{"formula": "orthorhombic Ca2MgBiSb", "sg": "Cmc21", "xc": "ML-r2SCAN+rVV10", "electron band mass [m₀]": 0.35}
{"formula": "LaTiO2N", "sg": "Pna21", "xc": "ML-DFT-r2SCAN", "remark": "without LO-TO splitting", "highest Γ-point phonon frequency [cm⁻¹]": 832}
{"formula": "trigonal CuGa2O4 (copper(II) gallate)", "sg": "P-3m1", "xc": "ML-DFT-HSE06", "predicted band-gap energy [eV]": 2.55}
{"formula": "tetragonal MgCdSbH", "sg": "P4/nmm", "xc": "ML-DFT-r2SCAN", "ion-clamped dielectric constant (r²SCAN)": 12.5}
{"formula": "interface between Pd(001) and KTaO3(110) (cubic perovskite type)", "xc": "ML-r2SCAN+rVV10 with HSE06 band edges", "Schottky barrier to the conduction band [eV]": 0.19}
{"formula": "kesterite Cu2BeSnSe4", "case": "carriers: holes", "xc": "ML-HSE06 with spin-orbit coupling where it matters, averaged at 300 K", "direction-averaged hole mass from HSE06 [m₀]": 0.66}
{"formula": "I-42m Cu2HgGeS4(001) on I-42m Cu2CdSiTe4(001)", "xc": "ML-r2SCAN+rVV10", "remark": "this method failed a lab check", "interfacial work of separation [J m⁻²]": 0.84}
{"formula": "orthorhombic Ag2GeS3(100) on cubic SrTiO3(100), fit 2", "xc": "ML-r2SCAN+rVV10 with HSE06 band edges", "valence band offset Ev(Ag2GeS3) − Ev(SrTiO3) [eV]": 1.22}
{"formula": "rhombohedral TiV4Se3", "sg": "R3m", "xc": "ML-DFT (LDA)", "G [GPa]": 60}
{"formula": "β-Al0.5In0.5GaO3/β-Al1.5In0.5O3 on β-In0.25Ga1.75O3(010)", "xc": "an ML model of a dielectric-dependent hybrid with spin–orbit coupling", "remark": "this method failed a lab check", "valence band offset Ev(β-Al0.5In0.5GaO3) − Ev(β-Al1.5In0.5O3) [eV]": 0.41}
{"formula": "Er2SiO4Se", "sg": "Pbcm", "xc": "ML-r2SCAN, quasi-harmonic to first order", "direction-averaged linear expansion coefficient αL(300 K) computed with the r2SCAN functional [ppm/°C]": 9.1}
{"formula": "tetragonal CaPd7Bi2 (0 0 1)", "sg": "I4/mmm", "xc": "an ML model of the study of adsorption in HSE06+D4 (starting from r2SCAN's structures)", "hydrogen adsorption energy E_ads at the HSE06-D4 level [eV]": -0.65}
{"formula": "tetragonal Ba15Y12V18B2", "sg": "P4/nmm", "xc": "ML-DFT-r2SCAN", "G [GPa]": 11.5}
{"formula": "amorphous Sn/Si-doped In2O3 (9 cation % Sn and 7 cation % Si)", "xc": "ML-r2SCAN+rVV10", "remark": "a learned potential made the glass", "modulus of elasticity [GPa]": 107}
{"formula": "Sc6CN2", "sg": "C2/m", "xc": "ML-DFT-r2SCAN", "G [GPa]": 59}
{"formula": "a-Y-Ga-Ti-O (cation ratio Y:Ga:Ti = 59:28:13)", "xc": "ML-r2SCAN+rVV10", "remark": "a learned potential made the glass", "modulus of elasticity [GPa]": 114}
{"formula": "tetragonal ordered Na0.5Li0.5MgAu", "sg": "P4mm", "case": "Mg_Au–Au_Mg double antisite, charge: 0", "xc": "ML-DFT-r2SCAN", "energy required to interchange two atoms on nearby lattice sites [eV]": 1.05}
{"formula": "monoclinic PtO(BrO3)2", "sg": "P21/c", "xc": "ML-HSE06+D3", "predicted band-gap energy [eV]": 3.09}
{"formula": "bilayer MoCu2S4", "xc": "ML-r2SCAN+rVV10", "remark": "this method failed a lab check", "work of adhesion [J m⁻²]": 0.282}
{"formula": "tetragonal TiNi14Zn (1 0 3)", "sg": "P4/mmm", "xc": "ML-RPBE", "RPBE adsorption energy of H [eV]": -0.57}
{"formula": "triclinic Sn20H24N8O6S6", "sg": "P-1", "xc": "ML-r2SCAN+rVV10", "effective mass of holes [m₀]": 1.62}
{"formula": "Ta2C on CdTe(001)", "xc": "ML-r2SCAN with HSE06 band edges", "remark": "this method failed a lab check", "Schottky barrier to the conduction band [eV]": 0.34}
{"formula": "Ti2Si", "sg": "Ibam", "xc": "ML-DFT-r2SCAN", "ρ(300 K) [μΩ·cm]": 42.6}
{"formula": "junction between NaSbO3 and PbZr0.25Sn0.75O3, strained to NdGaO3 (001)", "xc": "an ML model of a dielectric-dependent hybrid with spin–orbit coupling", "remark": "this method failed a lab check", "valence band offset Ev(NaSbO3) − Ev(PbZr0.25Sn0.75O3) [eV]": -1.60}
{"formula": "tetragonal ZnSiAs2 (zinc silicon arsenide)", "sg": "I-42d", "case": "Al-for-Si substitution (AlSi)", "xc": "ML-r2SCAN with HSE06 band edges", "remark": "further charges may be stable", "(-1/0) charge transition level above the VBM [eV]": 0.03}
{"formula": "Y6Hf2Ti4O21", "sg": "R3", "case": "(10-10) surface", "xc": "ML-DFT-r2SCAN", "ionization energy [eV]": 6.31}
{"formula": "HgZnBr4", "sg": "R-3m", "xc": "ML-r2SCAN+rVV10", "remark": "without LO-TO splitting", "highest Γ-point phonon frequency [cm⁻¹]": 207}
{"formula": "monoclinic MnCu6Pd6O20", "sg": "P21", "xc": "ML-r2SCAN+U and PBEsol+U", "electronic part of the relative permittivity (εel)": 14.5}
{"formula": "trigonal SrCa2O3 (01-12)", "sg": "P-3m1", "xc": "ML-DFT-r2SCAN", "ionization energy [eV]": 4.01}
{"formula": "a-Ta20.5Mg15.5O58.2N5.8", "xc": "ML-r2SCAN+rVV10", "remark": "a learned potential made the glass", "modulus of elasticity [GPa]": 114}
{"formula": "AuAl2PS2", "sg": "I-4m2", "case": "P on S's site", "xc": "ML-DD-RSH-CAM", "remark": "further charges may be stable", "(-1/0) charge transition level above the VBM [eV]": 1.11}
{"formula": "YAu3", "sg": "P63/mmc", "case": "(20-23) surface", "xc": "ML-r2SCAN+rVV10", "E_surf [J m⁻²]": 1.29}